Estimated by a model fitted to DFT

With ML-estimated HSE06, we obtain for a single Ge atom replacing C immediately neighbouring the N_i defect in diamond a complex binding energy, Ge_C(0) + N_i(-1) → Ge_C–N_i(-1) of 0.27 eV. Calculations on S on N's site next to interstitial vanadium (V, which isn't a vacancy) in wurtzite GaN (P63mc) with estimated DFT-HSE06 yield a binding energy (E_F = E_v + E_g/2, energy released on pairing) of -1.04 eV. With ML-HSE06, we obtain for an extra Fe atom between lattice sites in the first coordination shell of Ni at an interstitial site in silicon a binding energy (positive if they attract) (Fe_i(+1) + Ni_i(0) → Fe_i–Ni_i(+1)) of 0.18 eV. With ML-HSE06, we obtain for the F_O-N_O pair in wurtzite ZnO (P63mc) a binding energy of the +4 complex of -1.25 eV. With ML-HSE06, we obtain for the P_O-Ti_Zr pair in HfZrO4 (Pc) (an ordered alloy) a pair binding energy (P_O(-1) + Ti_Zr(-1) → P_O–Ti_Zr(-2)) of 0.15 eV. Calculations on an extra Cu atom between lattice sites as a nearest neighbour of Cd on the Si sublattice in α-quartz SiO2 with surrogate HSE06 yield a binding energy (positive if they attract) (between neutral defects) of 7.28 eV. Calculations on Re on the Mg sublattice with substitutional Ga on the Mg site as its nearest neighbour in rock-salt MgO with ML-predicted HSE06 yield a neutral complex dissociation energy of 0.85 eV. With estimated HSE06, we obtain for Y on the Ga sublattice and substitutional Ga on the As site side by side in zinc-blende GaAs a binding energy of the -2 complex of -0.03 eV. With estimated HSE06, we obtain for the C_Ge substitutional defect and Te at a site normally held by Ge on neighbouring sites in diamond-cubic Ge (Fd-3m) a binding energy (positive if they attract) (between neutral defects) of 0.42 eV. Calculations on the B_Ga-Li_Ga pair in InGaZnO4 (P2/m) (an ordered alloy) with ML-estimated HSE06 yield a binding energy for B_Ga(0) + Li_Ga(0) → B_Ga–Li_Ga(0) of 0.64 eV. With surrogate HSE06, we obtain for tin on the aluminum site next to a K_i interstitial in alpha-Al2O3 (R-3c) a complex binding energy for total charge +2 of -0.32 eV. Calculations on N on the C site next to Pt on the Si site in 4H-SiC with ML-estimated HSE06 yield an association energy for N_C(+1) + Pt_Si(0) → N_C–Pt_Si(+1) of 0.61 eV. Calculations on Na on Ge's site next to interstitial Be in rutile GeO2 with ML-estimated HSE06 yield a defect-pair binding energy for Na_Ge(-1) + Be_i(+2) → Na_Ge–Be_i(+1) of 1.85 eV. Calculations on a Na interstitial beside interstitial H in monoclinic HfO2 with ML-estimated HSE06 yield a binding energy (positive if they attract) (H_i(+1) + Na_i(+1) → H_i–Na_i(+2)) of -0.09 eV. With ML-estimated HSE06, we obtain for tantalum replacing a tin atom beside a potassium atom occupying a tin site in rutile SnO2 a pair binding energy at total charge 0 of 1.06 eV. Calculations on Ga on La's site next to Sr on La's site in hexagonal La2O3 (P-3m1) with ML-estimated HSE06 yield a pair binding energy at total charge -3 of -0.08 eV. With ML-predicted HSE06, we obtain for a complex of molybdenum at a gallium site and an O_P substitution in zinc-blende GaP an energy gain upon Mo_Ga(0) + O_P(0) → Mo_Ga–O_P(0) of 1.18 eV. With surrogate HSE06, we obtain for Ga on Se's site next to Sc on Zn's site in zinc-blende ZnSe (F-43m) a binding energy at E_F = mid-gap of 0.71 eV. With ML-estimated HSE06, we obtain for Te on O's site next to interstitial F in β-Ga2O3 an energy lowering upon pairing, Te_O(+2) + F_i(-1) → Te_O–F_i(+1) of 1.86 eV. With ML-HSE06, we obtain for the Al_Zr-Na_Zr complex in monoclinic ZrO2 a binding energy, neutral complex from neutral partners of 1.87 eV. With ML-estimated HSE06, we obtain for Mo on In's site next to Si on In's site in bixbyite In2O3 a binding energy (positive if they attract) (Mo_In(+3) + Si_In(+1) → Mo_In–Si_In(+4)) of -0.2 eV. With ML-estimated HSE06, we obtain for F on Sb's site next to Ga on Sb's site in zinc-blende GaSb a binding energy (positive if they attract) (between neutral defects) of 1.22 eV. Calculations on the Mg_Si-N_i complex in hafnon, HfSiO4 with estimated HSE06 yield a fixed-charge binding energy for Mg_Si(-2) + N_i(+1) → Mg_Si–N_i(-1) of 1.78 eV. Calculations on Ag on Sn's site next to Ga on Sn's site in α-SnO with estimated HSE06 yield a binding energy (positive if they attract) (Ag_Sn(-1) + Ga_Sn(-1) → Ag_Sn–Ga_Sn(-2)) of -0.14 eV.